A machine-learned model estimated all of the following values to approximate the stated functional; they are not calculations or measurements. Some random noise has been added.

We report the estimated r2SCAN dopant segregation energy (positive if the dopant prefers the semiconductor interior to every interface site) for the B_i defect at the junction of Ir and Si(111) (remark: an idealized interface) as -3.7 eV.
Density functional theory with estimated HSE06 puts the interstitial trapping energy for the complex formed when Fe at an interstitial site joins a single S2V defect in Ge (remark: all defects neutral) at 2.8 eV.
The estimated HSE06 result for the binding energy E_b for neutral defects (positive = bound) of a defect pair of a Cu atom occupying a Si lattice site and a Se atom occupying a Si lattice site in zinc-blende GeSi (alloy in an ordered configuration) is about 1.9 eV.
Result for one O atom in an interstitial position at the interface of Ge(001) with an overlayer of Pt₂Ge (Fe2P type) (remark: an idealized interface), estimated r2SCAN level, segregation energy (energy change on moving the dopant from inside the semiconductor to its most stable interface site): -0.6 eV.
The estimated HSE06 data give the E_bind (neutral defects, isolated defects minus complex) for a nearest-neighbor P(Be)–H(O) pair in wurtzite BeO as 2.99 eV.
As for a Pd–Cl defect pair (Pdᵢ–Cl_{Ge}) in diamond-cubic germanium, the binding energy (positive if they attract) (between neutral defects) with estimated HSE06 comes out at 2.0 eV.
The estimated r2SCAN prediction for the interfacial segregation energy of Hf₅Si₃ (Mn5Si3 type) on Ge(110) with an interstitial Ta atom at the interface (remark: an idealized interface) is -4.6 eV.
The estimated HSE06 data give the binding energy Eb for neutral defects (isolated defects minus complex) for the complex formed by a Cl atom occupying a F lattice site and S in an interstitial position in CaF2 (calcium fluoride) (Fm-3m, #225) as 0.0 eV.
For the minimum segregation energy (interface minus semiconductor interior, at the most favourable site) of an interface between WP₂ and Si(111) containing interstitial Ti (remark: an idealized interface), estimated r2SCAN yields about -2.0 eV.
Modelling the Zn(0001)/NbB(111) stack with Zr at a dose of 6.1e14 cm^-2 between the layers (remark: this method has passed no lab check, and failed one on pairs that react) with estimated r2SCAN+rVV10, one finds that the interfacial work of separation is about 2.80 J/m^2.
For a system consisting of the Sn(100)/PdCoO₂(01-12) junction incorporating O impurities at 1.4e15 cm⁻² (remark: not checked against measurements), the estimated r2SCAN work of separation (relaxed separated slabs minus the joined interface, per unit area, with the impurity on its preferred side) is about 0.9 J/m^2.
If estimated HSE06 is used for a vacancy of As next to interstitial Mo in zinc-blende AlAs (F-43m), the resulting binding energy (neutral defects, positive means attraction) is about 1.8 eV.
Our estimated r2SCAN+rVV10 estimate of the relaxed work of adhesion for the NiAl(110)/VB(101) interface with 3/4 ML of S (remark: this method has passed no lab check, and failed one on pairs that react) is 2.0 J/m^2.
System: PtSi(111) coated with W(110), with 9.0 atoms of N per square nanometre at the boundary (remark: not checked against measurements); functional: estimated r2SCAN; work of separation (relaxed separated slabs minus the joined interface, per unit area, with the impurity on its preferred side): about 1.6 J/m^2.
Next is an overlayer of Al(111) on Nb-terminated NbB₂(0001) with 0.44 ML of O at the buried interface (remark: not checked against measurements), where estimated r2SCAN puts the film-substrate work of separation (including relaxation, with the impurity remaining on the surface where it is more stable) at 1.8 J/m^2.
